ML-r2SCAN+rVV10 gives HoAsS3 (Ama2) (at 300 K) a κ<sub>L</sub> (isotopically pure) of 1.10 W/m·K.

ML-r2SCAN+rVV10 with HSE06 band edges gives the Nb(100)/MoS<sub>2</sub> monolayer contact (remark: this method failed a lab check) a Schottky barrier height for electrons of 0.85 eV.

ML-HSE06 hybrid DFT predicts that the (100) face of Ra<sub>3</sub>SnS<sub>4</sub> (No. 139) (from the bulk band edges) has an ionization potential (IP) of 3.80 eV.

ML-r2SCAN+rVV10 with HSE06 band edges predicts that P6<sub>3</sub>/mmc MoS<sub>2</sub>(0001) deposited on R-3m Bi<sub>2</sub>Te<sub>2</sub>Se(0001) has a valence band offset ΔE<sub>v</sub> (positive if lower in Bi<sub>2</sub>Te<sub>2</sub>Se) of -0.29 eV.

ML-r2SCAN meta-GGA predicts that the neutral point defect V<sub>Tl</sub> in Tl<sub>4</sub>Al<sub>3</sub>Ge<sub>3</sub>O<sub>12</sub>I (No. 218) (Tl-rich limit) has a formation energy of 2.90 eV.

an ML model of a dielectric-dependent hybrid + spin-orbit coupling predicts that BaSnO<sub>3</sub>/La<sub>0.5</sub>Bi<sub>0.5</sub>ScO<sub>3</sub>, pseudomorphic on LaScO<sub>3</sub>(001) (remark: this method failed a lab check) has a conduction band offset ΔE<sub>c</sub> (positive if lower in BaSnO<sub>3</sub>) of 1.88 eV.

ML-r2SCAN+rVV10 predicts that the TiS<sub>2</sub>/h-BN monolayer contact has an unrelaxed work of adhesion of 0.27 J/m².

ML-r2SCAN+rVV10 gives amorphous Ge14Mo12Te69Se5 (remark: a learned potential made the glass) a density of 5.48 g cm⁻³.